Estimates, from a fitted model

For each compound: ML-estimated Debye θ [K]; ML-estimated bulk modulus B [GPa]; ML-estimated room-temperature thermal conductivity [W/(m K)]; ML-estimated Young modulus [GPa]
La2Yb0.05Sc0.95VO6 | 447 160 3.3 184
Ti0.86Ga0.14 | 412 110 9 135
As2 K1 Ru2 | 226 44 12 68
PrEu3BeTeSe6 | 206 55 0.9 65
BeSiMo2P6 | 591 150 10 228
Fe12 In5 | 297 110 14 124
O4 Se1 Zn5 | 369 120 8 103
InMgRh2 | 352 150 140 181
Cd0.74Cu0.26Cr2S4 | 311 90 3.1 88
NbRu3Pb4O12 | 306 130 1.5 128
Cr15 Se19 (#167) | 247 59 1.8 80
Zr3S5 | 334 64 12 96
LaAg0.9312Li0.0388Sb2 | 253 69 18 86
Ba1 Ca1 P1 | 237 37 1.9 52
Mn0.24EuFe1.76As2 | 243 47 2.7 88
Ba5 Mn4 O9 Sn3 | 288 72 1.5 99
Ga5 Hf1 Pt1 | 252 110 19 118
Ni3Se6Si2 | 227 51 2.9 64
Ti3CdGe | 371 110 5.8 164
B2 C1 Lu1 | 545 170 36 285
SbPd2Pb | 164 90 16 70
Br5 C7 | 160 10 2.8 12.9
Mn2.66Rh5O0.04B1.96 | 354 210 14 222
Re3Ge6.74Ga0.26 (#63) | 428 170 13 266
TePt2 | 202 120 28 104
Rb2Zr2InTe7 | 146 20 0.53 29.3
B1 Cd1 Li1 | 366 61 37 95
EuCoC2 | 353 110 7.7 147
ordered SrS0.25Se0.75 | 270 49 5.4 75
Ca3 Fe2 O6 | 474 140 4.7 148
In4 Pt2 Y5 (#55) | 248 80 12 105
K8GeO6 | 295 37 1.4 39.0